Estimated by a model fitted to DFT

the TiAl-terminated Ti3AlN(001)–Re(0001) interface was studied in ML-estimated r2SCAN+rVV10 (remark: this method has passed no lab check, and failed one on pairs that react), where its separation work equals 4.23 J/m².

cubic PdAs2(111)/tetragonal LaOF(101) was studied in ML-estimated r2SCAN+rVV10 (remark: this method failed a lab check: work of separation), where its ideal work of separation (W_sep) equals 1.06 J/m².

hexagonal WB2(10-12)/tetragonal MoSi2(101) was studied in ML-estimated r2SCAN+rVV10, where its ideal work of separation (W_sep) equals 3.17 J/m².

hexagonal AlB2(0001)/cubic Ir(111) was studied in ML-estimated r2SCAN+rVV10, where its ideal work of separation (W_sep) equals 5.38 J/m².